At the ML-r2SCAN+U level, Li4Ni3Mn(PO4)4 (P-1) shows an electron effective mass of 27 m₀.
At the ML-r2SCAN meta-GGA level, Ca3YNi8 (R3m) shows an estimated bandgap energy of 0.0 eV.